Estimates, from a fitted model

Columns: ML-estimated bandgap [eV]; ML-estimated characteristic Debye temperature [K]; ML-estimated thermal conductivity κ [W/(m K)]
Ba0.3Cu0.7Ga2B2O7: 3.0, 500, 3.68
C0.98Ge0.02: 5.0, 1971, 879
Cu1.85Ag0.15HgSnSe4: 0.60, 200, 1.40
LaSi3Sb5: 0.46, 228, 6.4
CoAgSe2: 0.42, 207, 4.44
CaBa5Te6: 3.0, 174, 2.22
Cs0.8Rb1.2PtI6: 1.3, 105, 0.52
Cs3NdB6O12: 5.5, 286, 1.61
BaHgAs1.8Sb0.2O7 (space group P-1): 3.2, 274, 1.33
SnZr2Se4: 0.61, 220, 2.03
SnRb5P3: 1.1, 164, 0.80
TiNbAlO6 (space group Pnma): 3.4, 679, 2.92
RbCdIn7Te12: 1.2, 151, 0.72
Na0.98K0.02GaH4: 5.9, 285, 2.87
ZnO0.2Se0.8: 2.3, 284, 3.89
Rb3Nb0.95Ru0.05O8: 3.0, 234, 1.04
Lu0.49Nd0.51VO4: 3.6, 395, 6.2
CsPb2Cl0.3Br4.7: 3.6, 112, 0.269
Tl2N7.85O0.15S7: 2.7, 162, 1.38
Gd10Te14O: 0.9, 194, 0.90
KSbTe2: 0.50, 163, 0.80
NbCu3Se0.05S3.95: 2.6, 289, 3.86
Ge0.6Si0.4O2: 6.3, 443, 8.7
Y2Se2.33Te0.67: 1.7, 228, 1.78